# Estimates from a network trained on simulations for known or invented materials

amorphous Ge28Sb5Se67 was studied in ML-r2SCAN+D3 (remark: a learned potential made the glass), where its formation energy per atom equals -0.17 eV atom⁻¹.
Within ML-r²SCAN, amorphous La43Si36Y21 oxide (remark: a learned potential made the glass) is found to have a formation energy per atom of -3.47 eV atom⁻¹.
amorphous Si64Sc36 oxide was studied in ML-r²SCAN (remark: a learned potential made the glass), where its formation energy per atom equals -3.15 eV atom⁻¹.
Within ML-r2SCAN+D3, amorphous Ge27Si7Sb9Te35S22 (remark: a learned potential made the glass) is found to have a formation energy per atom of -0.10 eV atom⁻¹.